Estimates from a network trained on simulations (not simulated directly)

crystal	space group	case	theory	result
FeBi	P4/mmm	neutral Fe vacancy, Fe-rich	ML-r2SCAN	defect formation energy -0.3 eV
Mg6Co5Zn	Imma	-	ML-r2SCAN	ħω_p 3.7 eV